Estimates from a network trained on simulations for possibly hypothetical materials (not calculations).

At the ML-r2SCAN+rVV10 with HSE06 band edges level, P63/mmc Sm(0001) on I4/mmm Ca2ZnN2(001) (remark: this method failed a lab check; 4f levels left out) shows an n-type Schottky barrier of 0.4 eV.